Predictions of a model fitted to DFT for known or invented materials:

* ordered Sr₀.₈Ca₀.₂O (space group P2/m), (001)-oriented surface, from the bulk band edges: ML-r²SCAN IP 3.88 eV